# Machine-learning estimates for known or invented materials (not simulated directly)

Within ML-r2SCAN+rVV10 with HSE06 band edges, a silver (110) contact to molybdenum trisulfide (100) (Pnma) (remark: this method failed a lab check) is found to have a Schottky barrier Φn of 0.35 eV.
Within ML-r2SCAN+rVV10 with HSE06 band edges, P63/mmc La(0001) on P-3m1 Ge2Sb2Te5(0001) (remark: this method failed a lab check) is found to have a Schottky barrier Φn of 0.02 eV.